Estimated by a model fitted to DFT

Q: What does ML-predicted r²SCAN+rVV10 give for tetragonal Ni3P(110) on top of orthorhombic YGe(010)?
A: The work of separation per unit area is 2.58 J m-2.

Task: estimate the ML-predicted r²SCAN+rVV10 result for cubic MgAu(110) on top of tetragonal InGaP2(112) [zincblende (110)] (remark: this method failed a lab check: work of separation).
Answer: work of separation per unit area 1.28 J m-2

Task: estimate the ML-predicted r²SCAN+rVV10 result for tetragonal BaNb4O6(100) on top of perovskite Ti3AlN(100).
Answer: work of separation per unit area 4.32 J m-2

Task: estimate the ML-predicted r²SCAN+rVV10 result for cubic Yb(111) on top of trigonal AgScSe2(10-10) (remark: this method failed a lab check: work of separation).
Answer: work of separation per unit area 2.01 J m-2

Q: What does ML-predicted r²SCAN+rVV10 give for Pmmn CuTe(001) on Pbam Y4C5(100)?
A: The work of separation per unit area is 1.13 J m-2.

Task: estimate the ML-predicted r²SCAN+rVV10 result for I41/amd MoB(001) on P63/mmc AuSn(10-10).
Answer: work of separation per unit area 1.76 J m-2

Task: estimate the ML-predicted r²SCAN+rVV10 result for fcc Cu(111) on top of rhombohedral NaInSe2(11-20) (remark: this method failed a lab check: work of separation).
Answer: work of separation per unit area 1.32 J m-2

Task: estimate the ML-predicted r²SCAN+rVV10 result for β-Mo2N(100) on top of orthorhombic LaAsTe(001) (remark: this method failed a lab check: work of separation).
Answer: work of separation per unit area 1.85 J m-2

Q: What does ML-predicted r²SCAN+rVV10 give for R-3m LiCoO2(10-14) on Pnma PrScO3(100)?
A: The work of separation per unit area is 1.63 J m-2.

Q: What does ML-predicted r²SCAN+rVV10 give for cubic TaC(100) on top of rhombohedral Al2O3(01-12) (remark: this method failed a lab check: work of separation)?
A: The work of separation per unit area is 1.02 J m-2.

Q: What does ML-predicted r²SCAN+rVV10 give for CsCl-type ThTe(110) on top of cubic HfB12(110)?
A: The work of separation per unit area is 3.87 J m-2.

Task: estimate the ML-predicted r²SCAN+rVV10 result for tetragonal AgLaOS(001) on top of cubic CuI(100).
Answer: work of separation per unit area 1.23 J m-2

Task: estimate the ML-predicted r²SCAN+rVV10 result for cubic Rb2PtCl6(110) on top of cubic SrTiO3(110).
Answer: work of separation per unit area 0.27 J m-2

Q: What does ML-predicted r²SCAN+rVV10 give for cubic ZnGa2O4(100) on top of cubic Ar(100)?
A: The work of separation per unit area is 0.16 J m-2.

Task: estimate the ML-predicted r²SCAN+rVV10 result for Pm-3m ZrIr3(111) on Pmmn Cu3Sn(100).
Answer: work of separation per unit area 3.85 J m-2

Task: estimate the ML-predicted r²SCAN+rVV10 result for α-MoGe2(100) on top of orthorhombic CaSO4(001) (remark: this method failed a lab check: work of separation).
Answer: work of separation per unit area 0.23 J m-2

Task: estimate the ML-predicted r²SCAN+rVV10 result for cubic BaNbO3(100) on top of cubic Si(100) (remark: this method failed a lab check: work of separation).
Answer: work of separation per unit area 1.49 J m-2

Q: What does ML-predicted r²SCAN+rVV10 give for orthorhombic MoP2(111) on top of hexagonal Ti(10-10)?
A: The work of separation per unit area is 4.39 J m-2.

Q: What does ML-predicted r²SCAN+rVV10 give for cubic TiW(110) [bcc (110)] on top of hexagonal VP(10-10)?
A: The work of separation per unit area is 4.03 J m-2.

Q: What does ML-predicted r²SCAN+rVV10 give for L12 ScRh3(111) on top of α-Cr2O3(01-12) (remark: this method failed a lab check: work of separation)?
A: The work of separation per unit area is 2.37 J m-2.

Task: estimate the ML-predicted r²SCAN+rVV10 result for cubic ScPt3(111) on top of tetragonal K2MgH4(001) (remark: this method failed a lab check: work of separation).
Answer: work of separation per unit area 0.71 J m-2

Task: estimate the ML-predicted r²SCAN+rVV10 result for P-3m1 Pd3P2S8(0001) on R-3m RbHoO2(0001).
Answer: work of separation per unit area 0.5 J m-2

Q: What does ML-predicted r²SCAN+rVV10 give for a CoAl(110) coating on LaInO3(100) (remark: this method failed a lab check: a work of adhesion's change between two substrates)?
A: The interface separation energy is 2.08 J m-2.

Task: estimate the ML-predicted r²SCAN+rVV10 result for orthorhombic Ti6Ge5(011) on top of tetragonal Pr2O2Te(103) (remark: this method failed a lab check: work of separation).
Answer: work of separation per unit area 1.42 J m-2

Task: estimate the ML-predicted r²SCAN+rVV10 result for trirutile ZnSb2O6(101) on top of cubic TiNiSn(110).
Answer: work of separation per unit area 2.5 J m-2

Q: What does ML-predicted r²SCAN+rVV10 give for F-43m GaAs(100) on P4/nmm AgLaOS(102)?
A: The work of separation per unit area is 1 J m-2.

Q: What does ML-predicted r²SCAN+rVV10 give for monoclinic TiO(201) on top of body-centered tetragonal In(101)?
A: The work of separation per unit area is 1.67 J m-2.

Task: estimate the ML-predicted r²SCAN+rVV10 result for PbFCl-type CaHBr(001) on top of cubic Xe(111).
Answer: work of separation per unit area 0.16 J m-2

Q: What does ML-predicted r²SCAN+rVV10 give for MAX-phase Ti2GaN(0001) on top of trigonal Pr2O3(0001) (remark: this method failed a lab check: work of separation)?
A: The work of separation per unit area is 2.14 J m-2.

Q: What does ML-predicted r²SCAN+rVV10 give for a Fe(110) coating on Sc2Si2O7(110) (remark: this method failed a lab check: a work of adhesion's change between two substrates)?
A: The interface separation energy is 1.22 J m-2.

Task: estimate the ML-predicted r²SCAN+rVV10 result for tetragonal CoPt(100) on top of fcc Pt(110).
Answer: work of separation per unit area 4.53 J m-2

Q: What does ML-predicted r²SCAN+rVV10 give for tetragonal Nd2O2Te(103) on top of tetragonal LaOF(100)?
A: The work of separation per unit area is 0.99 J m-2.